formula, space group, theory, result
LaCuZn2 intermetallic, Cmcm, ML-r2SCAN, ε2 at 5 eV excluding the intraband (Drude) term 6.59
Y2IrPd3Ge4, P-4m2, ML-r2SCAN, ε2 at 1.25 eV excluding the intraband (Drude) term 24.8
Bi8Ni3Mg4Ba5O27, I4/m, ML-r2SCAN, polaron-renormalized hole effective mass 3.28 m0
nickel tantalum sulfide NiTa2S6, C2/m, ML-r2SCAN+rVV10, real permittivity ε′ at 633 nm 10.9
Pt(100) grown on Mg4Nb2O9(0001), -, ML-r2SCAN+rVV10, dipole potential step across the interface 1.96 eV
rubidium actinium fluoride Rb3AcF7, P4/mbm, ML-r2SCAN + spin-orbit coupling, coefficient α of the linear-in-k spin splitting in the conduction band 0.0000 eV Å
NbAlCdBaO6, F-43m, ML-r2SCAN, magnetic moment 0.000 μB per atom
tantalum niobium chromium fluoride TaNbCr2F12, Cc, ML-r2SCAN+U, widest phononic band gap 48 1/cm